A fitted model's guesses for real and hypothetical materials.

ML-r2SCAN+U predicts that Sr₂NiWO₆ (100) (space group I4/m, #87) has an E_vac − E_VBM of 5.96 eV.

ML-r2SCAN meta-GGA gives RbVCu₂O₅ (001) (space group I4/mcm, #140) an E_vac − E_VBM of 3.13 eV.

ML-r2SCAN meta-GGA predicts that C₁₇H₁₆N₂O₅ (010) (space group Cc, #9) has an E_vac − E_VBM of 5.36 eV.

ML-r2SCAN meta-GGA gives BaZr₂O₅ (100) (space group Pnma, #62) an E_vac − E_VBM of 4.75 eV.